Estimated by a model fitted to DFT

{"formula": "monoclinic HfO2", "case": "F replacing O complexed with Si replacing O", "xc": "ML-predicted hybrid DFT (HSE06)", "binding energy of the complex for (F_O–Si_O)^••••• from F_O^• + Si_O^•••• (positive means attraction) [eV]": -0.54}
{"formula": "α-GaN", "case": "Y replacing Ga complexed with F in an interstitial position", "xc": "estimated hybrid DFT (HSE06)", "binding energy of the complex for E_F at the VBM (positive means attraction) [eV]": 0.55}